Surrogate-model predictions

| Compound | Symmetry | Case | Method | Result |
|---|---|---|---|---|
| wurtzite AlN | - | interstitial H beside substitutional Mn on the Al sublattice | ML-predicted HSE06 | energy gain upon Mn_Al(-1) + H_i(+1) → Mn_Al–H_i(0) 1.31 eV |
| Cu2O | Pn-3m | 1NN complex of one Te atom in place of a host O atom with substitutional K on the Cu site | ML-HSE06 | association energy for K_Cu(0) + Te_O(0) → K_Cu–Te_O(0) 0.12 eV |
| Hf0.5Zr0.5O2 in hafnia's polar orthorhombic form, with Hf and Zr in alternate (001) planes | - | Mg_Hf-Se_O pair | surrogate HSE06 | binding energy of the pair in charge state +4 3.91 eV |
| zinc-blende GaSb | - | nearest-neighbor pair of Zr on the Ga site and F on the Sb site | surrogate HSE06 | charge-neutral pair binding energy 1.12 eV |
| AlAs | F-43m | interstitial tin diffusion, zinc-blende, charge 0 | estimated r2SCAN | migration barrier 1.03 eV |
| BAs | F-43m | Be_B-V_B pair [+2], zinc-blende | ML-predicted r2SCAN | activation energy for migration 3.07 eV |
| MgO | Fm-3m | Ti_Mg–V_Mg pair in charge state -1, rock-salt | ML-predicted HSE06 | activation energy for migration 2.71 eV |
| orthorhombic Si2N2O | - | Sc_Si-Mn_i pair | estimated HSE06 | pair binding energy for a Fermi level at the valence band's top 1.84 eV |